However they are worded, all statements below give machine-learned estimates of the named method's results, not calculations or measurements. Some random noise has been added.

The estimated r2SCAN functional places the bulk-to-interface transfer energy (dopant energy at the best interface site minus that in the semiconductor) for substitutional Te on the Ge site at an interface site in the Zr3Si2/Ge(110) stack (remark: an idealized interface) at about -2.41 eV.
Using estimated HSE06, we find that the interstitial binding energy (relative to the existing neutral cluster and a distant neutral interstitial, positive if bound) for Si containing an extra Hf atom between lattice sites attached to a vacancy with three As on neighbouring lattice sites is 2.5 eV.
In the estimated HSE06 description of substitutional P as a nearest neighbour of Nb at an interstitial site in Si (Fd-3m), the association energy (energy released on pairing, with all species neutral) is 0.6 eV.
The estimated HSE06 value of the defect-pair binding energy for substitutional Cr on the Si site immediately neighbouring an interstitial Fe atom in 3C-SiC (remark: all defects neutral) is 2.93 eV.
The estimated r2SCAN result for the segregation energy (minimum dopant energy over interface sites minus its energy within the semiconductor) of the Nb3Ga/Ge(110) heterointerface hosting a single N interstitial (remark: an idealized interface) is about -2.88 eV.
Modelling a complex of the O-on-Ge substitution and a single Ba atom replacing Si at nearest-neighbour separation in SiGe, ordered as zinc blende (the real alloy is random) with estimated HSE06, one finds that the defect binding energy (pair and separate parts all uncharged, positive means bound) is about 3.62 eV.
For a system consisting of the Cl interstitial at the Zn/Si(111) interface (remark: an idealized interface), the estimated r2SCAN segregation energy (minimum dopant energy over interface sites minus its energy within the semiconductor) is -3.4 eV.
The predicted segregation energy (minimum dopant energy over interface sites minus its energy within the semiconductor) for the amorphous HfSiO4/Si(001) interface with interstitial Sc (remark: an idealized interface; a learned potential made the glass), using estimated r2SCAN, is about -0.8 eV.
This section concerns CoAl(110) on Ta-ended tungsten carbide-type TaN(10-11) with Cl at an areal density of 12.2 nm^-2 trapped beneath the film (remark: not checked against measurements), whose work of separation after relaxation in estimated r2SCAN is 1.1 J/m².
Within the estimated r2SCAN approximation, the best-site segregation energy for an extra Ta atom between lattice sites placed at the Pt (fcc)-on-Ge(111) interface (remark: an idealized interface) takes the value -3.5 eV.
Here the segregation energy (best interface site versus semiconductor bulk, negative values favour pile-up) for Ga occupying one Si site at the interface between Ca (fcc) and SiGe(001) (remark: an idealized interface) is given by estimated r2SCAN as -0.7 eV.
Estimated r2SCAN dopant segregation energy (best interface site relative to the semiconductor interior, negative if the interface is preferred) for C occupying one Si site at the plane of contact between amorphous TiO2 and Si(001) (remark: an idealized interface; a learned potential made the glass): -1.7 eV.
